Machine-learning estimates, not calculations

Compound, Functional, Remark, Ideal work of separation (W_sep) [J/m2]
film of IrSi(101) on Y₂Si₂O₇(110), ML-r2SCAN+rVV10, this method failed a lab check: work of separation, 1.04
film of InSe(0001) [P6₃/mmc] on RuIn₃(001), ML-r2SCAN+rVV10, -, 0.39